About these data: all values are estimated by a machine-learned model of the named method and are neither calculated nor measured. Some random noise has been added.

With exchange and correlation described by ML-r2SCAN+rVV10, the work of separation after relaxation for CuZn(110) on ZrN(001) with hydrogen at 0.56 monolayer coverage where the two meet (remark: this method has passed no lab check, and failed one on pairs that react) is 1.60 J/m2.
With the ML-DFT (r2SCAN) functional, the impurity-modified work of separation for Mg(0001) on Mo2C(111) with 2.0 hydrogen atoms per square nanometre where the two meet (remark: not checked against measurements) works out to 2.30 J/m2.
Within ML-DFT (r2SCAN), the work of separation (relaxed separated slabs minus the joined interface, per unit area, with the impurity on its preferred side) for Au(111) bonded to Co-terminated CoSi(111) with 1.2e15 atoms/cm² of oxygen in between (remark: not checked against measurements) comes to about 0.0 J/m2.
Result for a layer of K(110) on a substrate of LaB6(111) with chlorine at 2.50 monolayer coverage sandwiched between them (remark: this method has passed no lab check, and failed one on pairs that react), ML-r2SCAN+rVV10 level, interfacial work of separation: about 0.7 J/m2.
The table lists the ML-r2SCAN+rVV10 relaxed adhesion energy (work per area to split the interface, minimized over which surface keeps the impurity) for an overlayer of Cu(111) on Sr-terminated SrMoO3(001) with hydrogen at an areal density of 5.1 nm^-2 at the buried interface (remark: this method has passed no lab check, and failed one on pairs that react) as 1.42 J/m2.
Next is WSi-terminated W5Si3(110) covered first with fluorine at 10.5 atoms per nm² and then with NiAl(110) (remark: this method has passed no lab check, and failed one on pairs that react), where ML-r2SCAN+rVV10 puts the film-substrate work of separation (including relaxation, with the impurity remaining on the surface where it is more stable) at 0.6 J/m2.
In the ML-r2SCAN+rVV10 description of AgMg(110)/ZnTiO3(0001) with 6.8e14 atoms/cm² of fluorine between film and substrate (remark: this method failed a lab check: a work of adhesion's change between two substrates), the work of separation after relaxation is about 1.3 J/m2.
For the Al3Sc(111)/MgF2(110) junction incorporating 13.5 atoms/nm² of carbon (remark: not checked against measurements), we find the ML-DFT (r2SCAN) relaxed separation energy per unit area to be about 0.76 J/m2.
